Estimated by a model fitted to DFT

Task: estimate the ML-predicted r2SCAN+rVV10 result for Ta(110) on YPO4(100) (zircon structure) (remark: this method failed a lab check: a work of adhesion's change between two substrates).
Answer: work of interfacial separation per unit area 1.22 J m-2

Q: What does ML-predicted r2SCAN+rVV10 give for AgMg(110) on N-ended TaN(11−21) (ε-TaN structure) (remark: this method has passed no lab check, and failed one on pairs that react)?
A: The work of interfacial separation per unit area is 2.01 J m-2.

Q: What does ML-predicted r2SCAN+rVV10 give for tetragonal thallium indium diselenide (110) deposited on orthorhombic lanthanum gallate (001)?
A: The interface separation energy is 0.65 J m-2.

Task: estimate the ML-predicted r2SCAN+rVV10 result for P63/mmc Ti3Al(10-10) on P-6m2 NbN(10-10).
Answer: interface separation energy 3.94 J m-2

Q: What does ML-predicted r2SCAN+rVV10 give for cubic ZrRu(100) deposited on hexagonal beryllium(0001)?
A: The interface separation energy is 4.28 J m-2.

Q: What does ML-predicted r2SCAN+rVV10 give for I4/mmm NbGa3(101) on Fm-3m Pd(111)?
A: The interface separation energy is 4 J m-2.

Task: estimate the ML-predicted r2SCAN+rVV10 result for cubic calcium(100) deposited on orthorhombic Ba₂PdF₆(100) (remark: this method failed a lab check: work of separation).
Answer: interface separation energy 2.93 J m-2

Q: What does ML-predicted r2SCAN+rVV10 give for rhombohedral tellurium trioxide (0001) deposited on rhombohedral zinc metagermanate (0001)?
A: The interface separation energy is 1.96 J m-2.